Machine-learning estimates, not calculations

SiO2 (100) [I-42d] covered by fcc Al (100); ML-r2SCAN+rVV10 (remark: this method failed a lab check: work of separation); interface separation energy 1.9 J/m^2
Sc (0001)/Ta-terminated TaN (10−12) (tungsten carbide structure) stack; ML-r2SCAN+rVV10 (remark: this method has passed no lab check, and failed one on pairs that react); work of interfacial separation per unit area 3.4 J/m^2
rhombohedral RbTmO2 (10-11) covered by trigonal SiTe2 (0001); ML-r2SCAN+rVV10 (remark: this method failed a lab check: work of separation); interface separation energy 0.4 J/m^2
rhombohedral YOF (01-12) covered by cubic RbCl (100); ML-r2SCAN+rVV10; interface separation energy 0.3 J/m^2